Estimates for ideal, clean interfaces

When a cubic ScAl3(110)/cubic CuI(100) stack is calculated with ML-predicted r2SCAN+rVV10 (remark: this method failed a lab check: work of separation), the work of separation per unit area is 1.22 J/m^2.